Machine-learning estimates, not calculations

We ran surrogate HSE06 on a complex of Hf substituting for Ga and an As vacancy in gallium arsenide and found that its binding energy E_b for (Hf_Ga-V_As)^{-} formed from Hf_Ga^{+} + V_As^{-} + e⁻ (energy released on pairing) is 1.11 eV.
We ran ML-HSE06 on a complex of Ca substituting for Hf and Cr at an interstitial site in monoclinic hafnia (P2_1/c, monoclinic) (remark: shallow levels aren't counted) and found that its (-/2-) level relative to the valence band maximum is 4.34 eV.
When interstitial P (P_i) diffusion in wurtzite beryllium oxide (P6_3mc, hexagonal) (q = +1) is calculated with ML-predicted HSE06, the migration barrier is 1.74 eV.
When interstitial Sn (Sn_i) diffusion in cuprite copper(I) oxide (Pn-3m, cubic) (q = +2) is calculated with ML-estimated r²SCAN, the migration barrier is 0.57 eV.
When In on Si's site next to interstitial Mn in HfSiO4 (I41/amd) is calculated with surrogate HSE06, the binding energy E_b for E_F at the VBM (energy released on pairing) is 1.2 eV.
When Cl migration by the vacancy mechanism in TiSi2 (Fddd) (C54, on Ti's site, paired with a vacancy of Ti) is calculated with ML-predicted r²SCAN, the migration barrier is 4.03 eV.
When interstitial Mo (Mo_i) diffusion in germanium (q = +2) is calculated with ML-predicted r²SCAN, the migration barrier is 0.99 eV.
We ran estimated r²SCAN on Ta migration by the interstitial mechanism in ZnTe (F-43m) (zinc-blende, charge +2) and found that its migration barrier is 1.49 eV.
When a complex of Ag substituting for Al and the N self-interstitial in aluminum nitride is calculated with surrogate HSE06 (remark: shallow levels aren't counted), the (3-/5-) level relative to the valence band maximum is 5.57 eV.
When a complex of C substituting for Si and Sr substituting for Si in beta-silicon nitride (P6_3/m, hexagonal) is calculated with estimated HSE06, the binding energy E_b for neutral defects (energy released on pairing) is 1.98 eV.
We ran surrogate HSE06 on interstitial C next to interstitial Ni in diamond cubic Si (Fd-3m) (remark: shallow levels aren't counted) and found that its (0/-) level relative to the valence band maximum is 0.98 eV.
We ran estimated HSE06 on a complex of Si substituting for Ga and Cr at an interstitial site in beta-gallium(III) oxide (C2/m, monoclinic) and found that its binding energy E_b for (Si_Ga-Cr_i)^{2+} formed from Si_Ga^{+} + Cr_i^{+} (energy released on pairing) is -0.44 eV.